monoclinic RaGeIrO6 in #15 by ML-r2SCAN meta-GGA => bulk modulus 103 GPa
trigonal Pd2CuSn6 in #164 by ML-r2SCAN meta-GGA => bulk modulus 82 GPa
orthorhombic SrLi8ZnSn6GeSe20 in #40, at 300 K by ML-r2SCAN+rVV10 => lattice thermal conductivity κ_l in the absence of isotopic disorder 0.7 W/m-K
orthorhombic CoBi2 in #58, (0 1 0) slab by ML-r2SCAN+rVV10 => work function 4.3 eV
C7H8CuBrN2O in P-1, (01-1) surface, from the bulk band edges by ML-HSE06 hybrid DFT => ionization potential (IP) 5.2 eV
rhombohedral bismuth telluride in #166, C replacing Bi by ML-r2SCAN+rVV10 with HSE06 band edges (remark: further charges may be stable) => (0/−) thermodynamic transition level above the valence band edge 0.1 eV
tetragonal YZn2 in #139, (1 1 0) slab by ML-r2SCAN meta-GGA => E_ads(O) from r2SCAN -2.3 eV
hexagonal In2(TeO3)3 in #176 by ML-r2SCAN meta-GGA => predicted electronic band gap 4.1 eV
CdV2O6 in C2/m, (112) surface by ML-r2SCAN+U => E_surf 0.6 J/m²
ZrSiSe–single-layer HfS2 interface by ML-r2SCAN+rVV10 with HSE06 band edges (remark: this method failed a lab check) => electron Schottky barrier 0.3 eV
Ca6BiO8 in Fm-3m, (110) surface by ML-DFT (PBEsol) => work function 3.4 eV
Au(001) on WO2(100) (tugarinovite structure) by ML-r2SCAN+rVV10 (remark: this method failed a lab check) => work of separation W_sep 1.3 J/m²
Pt2Ga5 in C2/c, (10-1) surface by ML-r2SCAN meta-GGA => E_surf 0.8 J/m²
amorphous H41C36Si12N11 at 2.219 g/cm³ by ML-r2SCAN+rVV10 (remark: a learned potential made the glass) => elastic modulus (E) 148 GPa
Mo2GaC(0001) [P6_3/mmc]/BaSrTi2O6(100) [I4mm] [perovskite (110)] by ML-r2SCAN+rVV10 with HSE06 band edges (remark: this method failed a lab check) => electron Schottky barrier 0.1 eV
tetragonal SrPd2F11 in #140 by ML-HSE06 hybrid DFT => predicted electronic band gap 0.0 eV
HfN contact on 6H-SiC(000-1) by ML-r2SCAN with HSE06 band edges (remark: this method failed a lab check) => electron Schottky barrier 0.7 eV
GaSb(110) [F-43m]/GeTe(111) [Fm-3m] interface by ML-r2SCAN+rVV10 (remark: this method failed a lab check) => work of separation W_sep 0.6 J/m²
cubic K2LiScF6 in #225 by ML-r2SCAN meta-GGA => electron effective mass m* 17 m_0
cubic yttrium platinum bismuthide in #216, (1 1 0) slab by ML-r2SCAN+rVV10 => E_surf 1.3 J/m²
Mn2TiO4 in P4322 by ML-r2SCANh => static dielectric constant κ 20
ZrPtGe(001) [Pnma]/Sr4As2O(001) [I4/mmm] by ML-r2SCAN+rVV10 with HSE06 band edges (remark: this method failed a lab check) => electron Schottky barrier 0.5 eV
K2Na2ZnP2 in R-3m, temperature: 300 by ML-r2SCAN meta-GGA => lattice contribution to the thermal conductivity at 300 K (directional average, single isotope per element, r2SCAN + BTE) 2.0 W/m-K
tetragonal SrCoRhB2 in #119 by ML-r2SCAN meta-GGA => bulk modulus 98 GPa
bcc tantalum, Nb at infinite dilution by ML-r2SCAN meta-GGA => solution enthalpy referenced to the pure solute element 0.1 eV
monoclinic ethylenediammonium tetrachlorocadmate in #14, (0 0 1) slab, from the bulk band edges by ML-r2SCAN+rVV10 => ionization potential (IP) 7.3 eV
rhombohedral YHf7O4 in #160 by ML-r2SCAN meta-GGA => electron-phonon resistivity at 300 K 75 uOhm cm
amorphous Ti58Nb42 oxide by ML-r2SCAN with HSE06's shift (remark: a learned potential made the glass; this method failed a lab check) => predicted Tauc band gap 4.1 eV
amorphous Hf0.57Ti0.35Si0.08Ox by ML-r2SCAN with HSE06's shift (remark: a learned potential made the glass; this method failed a lab check) => predicted Tauc band gap 4.3 eV
Ca4Ta3HgO12 in P-1 by ML-r2SCAN meta-GGA => predicted electronic band gap 1.1 eV
orthorhombic ordered Sr2.5Ca2.5Te2P2 in #64 by ML-r2SCAN+rVV10 => hole effective mass 0.8 m_0
monoclinic SrUV2CdO10 in #12 by ML-HSE06 hybrid DFT => electronic dielectric constant 3.6